Surrogate-model predictions

| Formula | Case | Method | Remark | Result |
|---|---|---|---|---|
| baddeleyite-type HfO2 | 1NN complex of S occupying one O site with interstitial Fe | ML-HSE06 | shallow levels aren't counted | location of ε(-1/-2) above the valence band edge 5.35 eV |
| 4H-SiC | Be_C-Cl_C complex | ML-HSE06 | - | energy lowering upon pairing, Be_C(-2) + Cl_C(+3) → Be_C–Cl_C(+1) 2.94 eV |